Approximate values from a learned model for real and hypothetical materials (not first-principles results).

Sn8Cu2Ni3 (Cmmm, orthorhombic) was studied in ML-r2SCAN meta-GGA, where its absorptive part of the interband relative permittivity at 3 eV equals 15. SmCs3As2S8 (P21, monoclinic) was studied in ML-r2SCAN+rVV10 and r2SCAN, where its polaron binding energy E_p (holes) equals 85 meV. K3Na3Mg2Sc2Cl16 (P-31c) (at 300 K) was studied in ML-r2SCAN+rVV10, where its heat-capacity-weighted anharmonic linewidth (% of frequency) equals 6.1. Within ML-r2SCAN+rVV10, YMgAl (P63/mmc) is found to have an absorptive part of the interband relative permittivity at 1 eV of 31. Mn3Ta3Si2 (R32, rhombohedral) was studied in ML-r2SCAN meta-GGA, where its product of resistivity and mean free path equals 19 ×10⁻¹⁶ Ω m². Mo2WN6 (Pmc21, orthorhombic) was studied in ML-r2SCAN meta-GGA, where its net magnetic moment μ equals 0.00 μ_B/atom. Interstitial H in ZnP4 (P41212) (in the growth that favours it most) was studied in ML-r2SCAN with HSE06 band edges (remark: further charges may be stable), where its defect formation energy ΔH_D,q (q = +1, E_F = E_V) equals 0.6 eV. Within ML-r2SCAN shifted to the HSE06 gap, Hf16Ca8SrBa7O48 (Cmmm, orthorhombic) is found to have an estimated offset of the absorption onset above the band gap of 0.46 eV.